Machine-learning estimates, not calculations

| compound | method | remark | result |
|---|---|---|---|
| Pm-3m YPt₃(100) on Fm-3m scandium arsenide (100) | ML-estimated r²SCAN+rVV10 | - | ideal work of separation (W_sep) 2.72 J/m^2 |
| Fd-3m ZrW₂(110) on Cmc2₁ HfGeTe₄(010) | ML-estimated r²SCAN+rVV10 | this method failed a lab check: work of separation | ideal work of separation (W_sep) 2.17 J/m^2 |
| Pm-3m YbIn(111) on Pm-3m TmTl(110) | ML-estimated r²SCAN+rVV10 | - | ideal work of separation (W_sep) 1.79 J/m^2 |
| Fm-3m ytterbium(111) on I4/mmm TiGa₃(001) | ML-estimated r²SCAN+rVV10 | - | ideal work of separation (W_sep) 2.21 J/m^2 |
| R-3m Bi₃Se₄(0001) on P2₁/c molybdenum dioxide (010) | ML-estimated r²SCAN+rVV10 | - | ideal work of separation (W_sep) 0.32 J/m^2 |
| Fd-3m LaPt₂(111) on Im-3m niobium(110) | ML-estimated r²SCAN+rVV10 | - | ideal work of separation (W_sep) 3.23 J/m^2 |
| Pt₃Sn(111)/Sc-terminated scandium diboride (11−21) | ML-estimated r²SCAN+rVV10 | this method has passed no lab check, and failed one on pairs that react | separation work 3.42 J/m^2 |
| cobalt aluminide (110)/quartz-type silica(0001) | ML-estimated r²SCAN+rVV10 | this method failed a lab check: a work of adhesion's change between two substrates | separation work 0.24 J/m^2 |
| cadmium(0001)/TiAl-terminated Ti₃AlC(001) | ML-estimated r²SCAN+rVV10 | this method has passed no lab check, and failed one on pairs that react | separation work 1.76 J/m^2 |
| Pnma SrCaGe(001) on Pnma TlAgTe(100) | ML-estimated r²SCAN+rVV10 | - | ideal work of separation (W_sep) 1.36 J/m^2 |
| C2/c bismuth vanadate (010) on P4/nmm tungsten trioxide (001) | ML-estimated r²SCAN+rVV10 | - | ideal work of separation (W_sep) 0.49 J/m^2 |
| Cmcm hafnium disilicide (010) on Pnma palladium monogermanide (011) | ML-estimated r²SCAN+rVV10 | - | ideal work of separation (W_sep) 2.79 J/m^2 |
| Cmcm scandium digermanide (010) on P6/mmm LaZn₅(10-10) | ML-estimated r²SCAN+rVV10 | - | ideal work of separation (W_sep) 2.75 J/m^2 |
| Fd-3m Si(110) on P63/mmc WS2(0001) | ML-estimated r²SCAN+rVV10 | - | ideal work of separation (W_sep) 0.34 J/m^2 |
| lithium(110)/yttrium orthoaluminate (010) | ML-estimated r²SCAN+rVV10 | this method failed a lab check: a work of adhesion's change between two substrates | separation work 2.96 J/m^2 |
| Im-3m tantalum(100) on P-3m1 platinum diselenide (0001) | ML-estimated r²SCAN+rVV10 | - | ideal work of separation (W_sep) 2.77 J/m^2 |